Surrogate-model predictions for possibly hypothetical materials:

We ran ML-r2SCAN+rVV10 with HSE06 band edges on ML PtS₂ in contact with AuIn₂ (111) (remark: this method failed a lab check) and found that its electron barrier is 0.81 eV. When ML GaSe in contact with CoSi₂ (110) is calculated with ML-r2SCAN+rVV10 with HSE06 band edges (remark: this method failed a lab check), the electron barrier is 0.96 eV.